## Ag₂Al₂TeO₃ in No. 5
ML-r2SCAN+rVV10 shifted to the HSE06 gap results
onset of direct absorption at 1 per μm: 2.45 eV

## Cs2PSe5 in P-1
ML-r2SCAN+rVV10 shifted to the HSE06 gap results
onset of direct absorption at 1 per μm: 2.46 eV

## Sr2LaVO6 in P21/c
ML-r2SCAN+U shifted to the HSE06 gap results
onset of direct absorption at 1 per μm: 3.40 eV

## CsY(NH₂)₄ in No. 9
ML-r2SCAN shifted to the HSE06 gap results
onset of direct absorption at 1 per μm: 4.44 eV

## Y₂MgAl₄TiO₁₂ in No. 6
ML-r2SCAN shifted to the HSE06 gap results
onset of direct absorption at 1 per μm: 4.99 eV

## lithium scandium vanadium fluoride (LiScVF₆) in No. 102
ML-r2SCAN+U shifted to the HSE06 gap results
onset of direct absorption at 1 per μm: 3.68 eV

## Sr2TaN3 in Cmc21
ML-r2SCAN shifted to the HSE06 gap results
onset of direct absorption at 1 per μm: 3.74 eV

## barium yttrium aluminum oxide (Ba₂YAlO₅) in No. 9
ML-r2SCAN shifted to the HSE06 gap results
onset of direct absorption at 1 per μm: 5.48 eV

## Li2Sr2CeS5 in C2/m
ML-r2SCAN shifted to the HSE06 gap results
onset of direct absorption at 1 per μm: 2.54 eV

## BaAuO2 in C2/m
ML-r2SCAN shifted to the HSE06 gap results
onset of direct absorption at 1 per μm: 3.11 eV

## C₂₄H₁₆Zr₂N₁₈ in No. 2
ML-r2SCAN+rVV10 shifted to the HSE06 gap results
onset of direct absorption at 1 per μm: 2.30 eV

## BaSn2F6 in Cmcm
ML-r2SCAN+rVV10 shifted to the HSE06 gap results
onset of direct absorption at 1 per μm: 4.59 eV

## Mn2NiNpCl8 in I-4m2
ML-r2SCAN+rVV10 shifted to the HSE06 gap results
onset of direct absorption at 1 per μm: 3.55 eV

## SrLi₃Si₃MoN₉ in No. 14
ML-r2SCAN shifted to the HSE06 gap results
onset of direct absorption at 1 per μm: 2.39 eV

## GeS2 in I-42d
ML-r2SCAN+rVV10 shifted to the HSE06 gap results
onset of direct absorption at 1 per μm: 3.89 eV

## ScCrN3 in Pmc21
ML-r2SCAN shifted to the HSE06 gap results
onset of direct absorption at 1 per μm: 1.63 eV